ML estimates for materials that may not exist (not calculations):

[ML-r2SCAN] Sm8ScPd7Sb16 in I-4m2 (remark: 4f levels left out): estimated bandgap = 0.00 eV
[ML-r2SCAN] Sc2HfZn6 in P6/mmm: estimated bandgap = 0.00 eV
[ML-r2SCAN] Cs3RhH6 in Fm-3m: estimated bandgap = 3.06 eV
[ML-r2SCAN+rVV10] Cs2SrCdI6 in I4/m: estimated bandgap = 2.91 eV
[ML-r2SCAN] In6Ag2Te4AsP3 in P1: estimated bandgap = 0.46 eV
[ML-r2SCAN] In4RhSnGe4 in C2/m: estimated bandgap = 0.00 eV
[ML-r2SCAN] TaNb4W4 in I4/mmm: estimated bandgap = 0.00 eV
[ML-r2SCAN] Mg2Ni3In in P63/mmc: estimated bandgap = 0.00 eV